Machine-learning estimates.

At the ML-DFT (r2SCAN) level, amorphous La53Y39Si8 oxide (remark: a learned potential made the glass) shows a predicted band gap including tail states of 3.94 eV.
At the ML-r2SCAN+U+rVV10 and HSE06 level, orthorhombic SrCuO2(O2) (I222, #23) shows a total (electronic + ionic) dielectric constant of 8.5.
At the ML-DFT (r2SCAN) level, tetragonal FeY3Hg4(112) surface (I4/mmm, #139) shows a WF of 3.43 eV.
According to ML-hybrid DFT (HSE06), orthorhombic Nd8Cr8S3O21 (Pnma, #62) has an ε_inf of 5.14.